Estimated by a model fitted to DFT

Calculations on hexagonal Nb2GaC (0001) deposited on hexagonal ScB2 (10-11) with ML-predicted r2SCAN+rVV10 yield a work of separation of 4.13 J/m².
With ML-predicted r2SCAN+rVV10, we obtain for Al(001) on VB(111) (CrB structure) (remark: this method has passed no lab check, and failed one on pairs that react) a work of separation of 3.43 J/m².
With ML-predicted r2SCAN+rVV10, we obtain for trigonal Co2AlSi2 (11-20) deposited on cubic SrTiO3 (110) (remark: this method failed a lab check: work of separation) a work of separation of 1.33 J/m².
With ML-predicted r2SCAN+rVV10, we obtain for P42/mnm Ti2N(111) on C2/m TaAs2(20-1) a work of separation of 3.57 J/m².